These calculated values have been blurred a little, so none is exact.

At the approximate r2SCAN+rVV10 with HSE06 band edges level, the CBO (HfS2 relative to WSTe) for HfS2 on WSTe (remark: unreliable, as it has next to no gap) is -0.93 eV.
Result for LaOBr on In2Se3-tet, approximate r2SCAN+rVV10 with HSE06 band edges level, CBO (LaOBr relative to In2Se3-tet): about 1.5 eV.
According to approximate r2SCAN+rVV10 with HSE06 band edges, the CBO (PtSe2 relative to InSe) for a PtSe2/InSe heterobilayer equals 0.23 eV.
Density functional theory with approximate r2SCAN+rVV10 with HSE06 band edges puts the CBO (ZrNBr relative to MoSi2N4) for a ZrNBr/MoSi2N4 heterobilayer at -0.9 eV.
Going by approximate r2SCAN+rVV10 with HSE06 band edges, the CBO (PtTeSe relative to Mo0.25W0.75S2) for a PtTeSe/Mo0.25W0.75S2 heterobilayer should be about -0.81 eV.
For a system consisting of PbI2 on MoTe2, the approximate r2SCAN+rVV10 with HSE06 band edges CBO (PbI2 relative to MoTe2) is about -0.2 eV.
At the approximate r2SCAN+rVV10 with HSE06 band edges level, the CBO (Bi2Se3 relative to In2Se3-oct) for a Bi2Se3/In2Se3-oct heterobilayer is about -0.16 eV.
